Estimated by a model fitted to DFT

compound, method, remark, result
Fm-3m LiF(100) on Pm-3m KMgH3(100), ML-r2SCAN+rVV10, -, ideal work of separation (W_sep) 0.2 J/m^2
Pm-3m ScPt(110) on P21/m MoTe2(001), ML-r2SCAN+rVV10, -, ideal work of separation (W_sep) 1.27 J/m^2
Ru (10-11) (P63/mmc)/Fe2B (001) (I4/mcm), ML-r2SCAN+rVV10, -, ideal work of separation (W_sep) 5.27 J/m^2
Hf5Si3 (0001) (P63/mcm)/FeAs2 (010) (Pnnm), ML-r2SCAN+rVV10, this method failed a lab check: work of separation, ideal work of separation (W_sep) 3.14 J/m^2
Fm-3m Pd(100) on Pnma TiSi(210), ML-r2SCAN+rVV10, -, ideal work of separation (W_sep) 4.18 J/m^2
Ta4N5 (001) (I4/m)/Nb3Si2 (100) (P4/mbm), ML-r2SCAN+rVV10, -, ideal work of separation (W_sep) 3.62 J/m^2
Hf3AlN (001) (Cmcm)/Nd2O3 (0001) (P-3m1), ML-r2SCAN+rVV10, this method failed a lab check: work of separation, ideal work of separation (W_sep) 1.88 J/m^2
CeO2 (111) (fluorite type)/TiAl (101) interface, ML-r2SCAN+rVV10, this method failed a lab check: a work of adhesion's change between two substrates, separation work 2.75 J/m^2
ScTaO4 (010) (P2/c)/CaTe (100) (Fm-3m), ML-r2SCAN+rVV10, -, ideal work of separation (W_sep) 0.69 J/m^2
RbSmSe2 (10-11) (R-3m)/CaZn2As2 (10-11) (P-3m1), ML-r2SCAN+rVV10, -, ideal work of separation (W_sep) 0.51 J/m^2
ZrSi2 (021) (Cmcm)/PtSn2 (111) (Fm-3m), ML-r2SCAN+rVV10, -, ideal work of separation (W_sep) 1.51 J/m^2
YCo5 (0001) (P6/mmm)/YSe (100) (Fm-3m), ML-r2SCAN+rVV10, -, ideal work of separation (W_sep) 2.46 J/m^2